{"formula": "BaO5Pt2", "sg": "P-6m2, #187", "xc": "ML-r²SCAN", "effective mass of electrons [m0]": 2.34}
{"formula": "F5O7P2SbTa", "sg": "Pc, #7", "xc": "ML-r²SCAN+rVV10", "E_f [eV atom⁻¹]": -2.59}
{"formula": "O6ScTiV2", "sg": "R3, #146", "xc": "ML-r²SCAN+U", "hole effective mass [m0]": 9.4}
{"formula": "InIr6Mg5", "sg": "Pmma, #51", "xc": "ML-r²SCAN", "plasma frequency [eV]": 6.39}
{"formula": "GeO6Tc2", "sg": "P-31m, #162", "xc": "ML-HSE", "predicted bandgap [eV]": 2.46}
{"formula": "LaHf6N9", "sg": "P-31m", "case": "interstitial Pd, in the growth that favours it most", "xc": "ML-r²SCAN with HSE06 band edges", "remark": "further charges may be stable", "E_form (E_F at midgap) [eV]": 2.51}
{"formula": "Cs2O8PdS2", "sg": "P-1, #2", "xc": "ML-HSE", "predicted bandgap [eV]": 3.91}
{"formula": "Ba2H7Tc", "sg": "Fmm2, #42", "xc": "ML-r²SCAN", "hole effective mass [m0]": 7.0}